Surrogate-model predictions

Formula & Symmetry & Case & Functional & Remark & Result \\
\hline
alpha-Al$_2$O$_3$ & R$\bar{3}$c & complex of a beryllium atom occupying an aluminum lattice site and a germanium atom occupying an aluminum lattice site (Be$_{\mathrm{Al}}$–Ge$_{\mathrm{Al}}$) & ML-estimated hybrid DFT (HSE06) & shallow levels aren't counted & transition level above valence band (+2/+1) 0.46 eV \\
monoclinic HfO2 & P21/c & Lu on Hf's site next to N on O's site & ML-estimated hybrid DFT (HSE06) & shallow levels aren't counted & transition level above valence band (+5/+4) 0.33 eV \\
4H-SiC & - & complex of a titanium atom occupying a carbon lattice site and the oxygen interstitial (Ti$_{\mathrm{C}}$–O$_{\mathrm{i}}$) & ML-hybrid DFT (HSE06) & shallow levels aren't counted & transition level above valence band (+1/0) 1.26 eV \\